Estimates, from a fitted model

Table. ML-estimated optical dielectric constant.
CaEuO2 (space group R-3m) = 4.8
Al0.256B0.384In0.13Ga0.23N = 4.5
Al3O12Sm5 = 3.5
HgTe2Se5 = 13
Br4Ir = 6.3
TeH4 = 3.6
S3TeZn = 7.7
Cl6InNa3 = 2.6
CdSe4Te3Zn6 = 6.6
CsF6GaNi = 2.1
Nb2O8RbV = 4.1
SSb = 13
FeP2Ir = 18
H9C4N5O = 2.6
BeN2Sr2 = 4.7
CeF10KRb2Sn2 = 2.4
Cs2F7TeTl = 2.5
HgMnTe2 (space group F-43m, #216) = 10
KBr0.03Cl0.97 (space group Fm-3m, #225) = 2.2
Al9Ca4O17 = 2.8
N2NiSr2 = 5.9
EuN7YbZr4 = 9
ErO5PSr = 3.2
Cl3CoK = 2.9
Al2B2MnO7 = 2.5
Cs0.6Rb0.4Br = 2.6
CuBi0.8Y1.2O4 = 5.6
F6FeMn = 2.7
F6FeGe (space group P-1, #2) = 2.1